## Hf9C6As4 [P-3m1]
ML-r²SCAN results
shear modulus: 115 GPa

## tetragonal barium manganese arsenide [#139], at 300 kelvin
ML-r2SCAN+rVV10 results
isotopically pure lattice thermal conductivity: 4 W/(m K)

## orthorhombic Al4BaO7 [#31], nitrogen replacing oxygen (N_O)
ML-HSE results
remark: further charges may be stable
transition level above valence band (0/-1): 2.4 eV

## Al3Sc (111) on BN (110) (zinc blende type)
ML-r2SCAN+rVV10 results
remark: this method failed a lab check
work of separation: 1.3 J/m²

## Si (100) with a Hf5Si3 overlayer, with C segregation
ML-r2SCAN with HSE06 band edges results
remark: this method failed a lab check
electron barrier: 0.3 eV

## BaTiO3–Ca0.5Pb0.5Sn0.5Ti0.5O3 heterointerface, strained to SrTiO3 (001)
an ML model of a dielectric-dependent hybrid with spin–orbit coupling results
remark: this method failed a lab check
hole barrier from the first layer into the second: -0.9 eV

## monoclinic Pb3SnCdRb8Br16Cl2 [#14]
ML-r2SCAN+rVV10 results
predicted band gap: 2.6 eV

## trigonal Al2Be2Se5 [#164]
ML-r2SCAN+rVV10 results
mean electron mass: 0.4 m_e

## amorphous Ti58B14Co21Y7
ML-r²SCAN results
remark: a learned potential made the glass
formation energy: -0.1 eV/atom

## tetragonal YSc2S (120) surface [#86]
ML-GGA-PBEsol results
work function: 3.2 eV

## Ir (001) on La-terminated X1 oxyorthosilicate-structured La2SiO5 (010)
ML-r2SCAN+rVV10 with HSE06 band edges results
electron barrier: 3.1 eV

## monoclinic ZnY4PTe2 (100) surface [#10]
ML-r2SCAN+rVV10 results
work function: 3.9 eV

## hexagonal Pd2Bi3Ti5La5 [#187]
ML-r²SCAN results
shear modulus: 31 GPa

## triclinic Al2ZnSi2Sn2O11 [#2]
ML-r2SCAN+rVV10 results
mean electron mass: 1.2 m_e

## orthorhombic GaY2N3 [#62]
ML-r²SCAN results
bulk modulus: 161 GPa

## monoclinic Al4CdSb4S (001) surface [#8]
ML-r²SCAN results
surface energy: 0.6 J/m2